Estimates for ideal, clean interfaces

We ran estimated r2SCAN+rVV10 on Fm-3m LaBi(100) on Fm-3m CaSe(100) (remark: this method failed a lab check: work of separation) and found that its work of separation (WoS) is 0.4 J/m^2.
When a Ga(010) coating on Ti₂N(110) is calculated with estimated r2SCAN+rVV10 (remark: this method has passed no lab check, and failed one on pairs that react), the interfacial cleavage energy is 3.27 J/m^2.